Estimates for ideal, clean interfaces

We ran ML-estimated r2SCAN+rVV10 on a trigonal Te (10-10)/low-BaSi<sub>2</sub>O<sub>5</sub> (100) stack and found that its work of separation W<sub>sep</sub> is 0.29 J/m^2. When a tetragonal ScVO<sub>4</sub> (101)/cubic NaF (100) stack is calculated with ML-estimated r2SCAN+rVV10, the work of separation W<sub>sep</sub> is 0.75 J/m^2. When a rhombohedral KHoS<sub>2</sub> (0001)/hexagonal Si<sub>3</sub>N<sub>4</sub> (10-10) stack is calculated with ML-estimated r2SCAN+rVV10, the work of separation W<sub>sep</sub> is 0.66 J/m^2. When a tetragonal TiAl<sub>3</sub> (101)/tetragonal Nb<sub>5</sub>Se<sub>4</sub> (100) stack is calculated with ML-estimated r2SCAN+rVV10, the work of separation W<sub>sep</sub> is 1.27 J/m^2. When Ca (001)/S-terminated Ti<sub>2</sub>SC (0001) is calculated with ML-estimated r2SCAN+rVV10 (remark: this method has passed no lab check, and failed one on pairs that react), the work of separation W<sub>sep</sub> is 2.67 J/m^2. We ran ML-estimated r2SCAN+rVV10 on a hexagonal Ru (10-10)/hexagonal MoC (10-10) stack and found that its work of separation W<sub>sep</sub> is 5.6 J/m^2. When a tetragonal Si<sub>3</sub>Ge (112) [diamond structure (110)]/cubic Ge (110) stack is calculated with ML-estimated r2SCAN+rVV10, the work of separation W<sub>sep</sub> is 2.95 J/m^2. When a cubic MgAl<sub>2</sub>O<sub>4</sub> (100)/cubic ZnSe (100) stack is calculated with ML-estimated r2SCAN+rVV10, the work of separation W<sub>sep</sub> is 1.81 J/m^2. When P6/mmm ThNi2(0001) on I4/m Hf5Te4(110) is calculated with ML-estimated r2SCAN+rVV10, the work of separation W<sub>sep</sub> is 2.32 J/m^2. When a hexagonal Ho (10-10)/tetragonal NbAs (001) stack is calculated with ML-estimated r2SCAN+rVV10, the work of separation W<sub>sep</sub> is 3.63 J/m^2. When P63/mmc Ti3SiC2(0001) on Fm-3m Na2Se(111) is calculated with ML-estimated r2SCAN+rVV10 (remark: this method failed a lab check: work of separation), the work of separation W<sub>sep</sub> is 0.94 J/m^2. When a hexagonal Mg (0001)/orthorhombic Ir<sub>2</sub>Si (010) stack is calculated with ML-estimated r2SCAN+rVV10, the work of separation W<sub>sep</sub> is 3.21 J/m^2. When a CaF2-type NiSi<sub>2</sub> (111)/orthorhombic SrZnO<sub>2</sub> (001) stack is calculated with ML-estimated r2SCAN+rVV10 (remark: this method failed a lab check: work of separation), the work of separation W<sub>sep</sub> is 1.82 J/m^2. When a pyrochlore Gd<sub>2</sub>Sn<sub>2</sub>O<sub>7</sub> (110)/rhombohedral LaSb<sub>5</sub>O<sub>12</sub> (10-14) stack is calculated with ML-estimated r2SCAN+rVV10, the work of separation W<sub>sep</sub> is 1.3 J/m^2. We ran ML-estimated r2SCAN+rVV10 on a MAX-phase Zr<sub>2</sub>InN (10-10)/rhombohedral KSmS<sub>2</sub> (10-14) stack (remark: this method failed a lab check: work of separation) and found that its work of separation W<sub>sep</sub> is 0.7 J/m^2. When a cubic LaRh<sub>2</sub> (111)/orthorhombic SiS<sub>2</sub> (100) stack is calculated with ML-estimated r2SCAN+rVV10 (remark: this method failed a lab check: work of separation), the work of separation W<sub>sep</sub> is 1.94 J/m^2.